Approximate values from a learned model (not simulated directly).

CaMgO6ThTi (#7)
functional: ML-r²SCAN
shear modulus G: 86 GPa